# Values estimated by a neural network for real and hypothetical materials (not calculations)

Task: estimate the ML-r2SCAN meta-GGA result for Cu₂PtS₄ (Imma).
Answer: elastic constant (C66) 31.2 GPa

Task: estimate the ML-r2SCAN meta-GGA result for Y₅Mg₄Ga₆B₅Mo₁₀ (Cmcm).
Answer: elastic constant (C66) 76.2 GPa